According to ML-r²SCAN, Mg3Co7NiB6 (P4mm) has an absorptive part of the interband relative permittivity at 3 eV of 10.4.
According to ML-r²SCAN, the barium gadolinium osmium oxide Ba$_2$GdOsO$_6$ (P2$_1$) has an estimated bandgap volume deformation potential α$_V$ of 2.15 eV.
According to ML-r²SCAN, SnGeO3 (P2/c) has a Debye temperature from the mean lattice vibrational frequency of 670 K.
According to ML-r²SCAN+rVV10 shifted to the HSE06 gap, CuGaI$_2$Cl$_2$ (C2) has a refractive index at 589 nm of 2.06.